cubic Bi1 Cs3 O3 (space group P213, cubic) | ML-r2SCAN+rVV10 | bulk modulus K 21.4 GPa
TiN(001) on LiGaO2(100) (β-NaFeO2 structure) | ML-r2SCAN+rVV10 with HSE06 band edges | n-type Schottky barrier 1.07 eV